Estimated by a model fitted to DFT

crystalline InGaZnO4, with Ga and Zn ordered in rows, Re on Zn's site next to a vacancy of O / estimated HSE06 (remark: shallow levels aren't counted) / +4/+3 charge-state transition energy above the VBM 1.74 eV
HfZrO4 (space group Pc), nearest-neighbor pair of an extra, interstitial O atom and a Ga atom occupying a Hf site, an ordered alloy / ML-estimated HSE06 (remark: shallow levels aren't counted) / E(+1/-1) − E_VBM 1.3 eV